Estimates, from a fitted model

# ML-estimated Debye temperature [K]; ML-estimated volume per atom [Å³]; ML-estimated bulk modulus [GPa]; ML-estimated ΔH_f [eV/atom]
FeH₁₂Sb₂C₆Cl₆O₁₂, 232 14.0 13 -0.84
Sn₀.₁Te₀.₁₈Pb₀.₈₂Se₀.₉, 163 29 42 -0.45
NdMn4Ge8, 369 16.3 100 -0.29
V12Fe3Pt, 474 13.3 200 -0.20
TaCsS₃, 171 28 24 -1.32
Cmcm NbNiTe5, 181 26 42 -0.35
MnCuP₀.₃₉As₀.₆₁, 294 14.4 80 -0.26
P0.91Nb0.09, 374 18.7 43 -0.25
Nb2SnB, 385 15.9 170 -0.49
WPd3, 337 14.6 230 -0.07
P6/mmm HfAlNi₄, 388 12.8 190 -0.54
Mn₃Ir₀.₅₇Co₀.₄₃Si, 453 12.8 140 -0.31
Ce2Sn5Re3, 228 22 110 -0.37
P4/mmm BaNaFe₄As₄, 284 19.1 64 -0.47
Pr(Bi3Os)4, 166 26 80 -0.02
Zr₄Al₂O, 374 17.6 140 -1.20